# Estimates from a network trained on simulations for known or invented materials

When Eu₃GdO₆ (Ia3̄) (temperature: 300) is calculated with ML-r²SCAN, the lattice contribution to the thermal conductivity at 300 K (directional average, single isotope per element, r2SCAN + BTE) is 8.3 W/m·K.